Ag₂Ba₅O₈ is associated with an ML-estimated bulk modulus K of 87 GPa.